ML-DFT (PBEsol) gives Ge₃Y₅ [C2/c, #15] a modulus of elasticity in tension of 114 GPa.